Provenance: each value below was estimated by a machine-learned model emulating the named method, and none was calculated or measured. Some random noise has been added.

We report the estimated r2SCAN relaxed separation work for the Sc(0001)/W2C(111) (ζ-Fe2N structure) junction incorporating Al impurities at 8.8e14 cm⁻² (remark: not checked against measurements) as about 3.4 J/m².
The neutral-pair binding energy (positive when the pair is more stable than its separate neutral parts) for a complex of one Nb atom in an interstitial position and an interstitial H atom at nearest-neighbour separation in SiGe, ordered as zinc blende (the real alloy is random), according to estimated HSE06, is 1.5 eV.
For a system consisting of substitutional Sb on the Se site and the Ag adatom on neighbouring sites in monolayer WSe2, the estimated HSE06 pair stabilization energy (energy saved by combining two neutral defects into a neutral complex) is about 1.9 eV.
Turning to the Ag interstitial at the interface of Si(001) with an overlayer of Ti3Sb (remark: an idealized interface), the estimated r2SCAN energy of segregation (dopant at the optimal interface site minus dopant in the semiconductor) amounts to -1.4 eV.
For Ti at an interstitial site at the buried interface of HfGe-covered Si(110) (remark: an idealized interface), estimated r2SCAN gives the interfacial segregation energy (energy at the preferred interface site, taking the semiconductor interior as zero) as about -2.5 eV.
[estimated HSE06] The binding energy for a pair of adjacent defects in SiGe, ordered as zinc blende (the real alloy is random) comprising W at an interstitial site and a single vanadium atom replacing Ge (remark: all defects neutral) is 1.7 eV.
In the estimated r2SCAN description of the Re/Ge(001) heterointerface hosting one S atom in an interstitial position (remark: an idealized interface), the minimum segregation energy (interface minus semiconductor interior, at the most favourable site) is -2.1 eV.
Turning to a layer of Ta(110) on a substrate of ZrO2(001) (tetragonal zirconia structure) with S at 9.0 atoms per nm² sandwiched between them (remark: not checked against measurements), the estimated r2SCAN relaxed adhesion energy (work per area to split the interface, minimized over which surface keeps the impurity) amounts to 0.2 J/m2.
This section concerns Y(0001) on polar orthorhombic hafnia-type HfO2(210) with B at a dose of 1.3e15 cm^-2 trapped beneath the film (remark: this method failed a lab check: a work of adhesion's change between two substrates), whose relaxed separation energy per unit area in estimated r2SCAN+rVV10 is 2.12 J/m2.
We consider an overlayer of Cd(0001) on MnP-type NiGe(111) with N at 0.36 monolayer coverage at the buried interface (remark: this method has passed no lab check, and failed one on pairs that react), for which the estimated r2SCAN+rVV10 work of separation (relaxed, with the impurity staying on whichever surface gives the lower energy) is 0.97 J/m2.
What does estimated r2SCAN give for the best-site segregation energy of Sb substituting for Si at the interface between Nb (bcc) and Si(110) (remark: an idealized interface)? -0.8 eV.
Q: What is the estimated HSE06 binding energy (cost of moving the two defects far apart, all species neutral) for the defect formed when the V_Hf defect captures Na at an interstitial site in polar orthorhombic HfO2? A: 8.3 eV.
With exchange and correlation described by estimated HSE06, the pair binding energy (neutral charge states, negative if unbound) for a complex of Bi on the O sublattice and the Ag_i defect at nearest-neighbour separation in θ-Al2O3 is 2.4 eV.
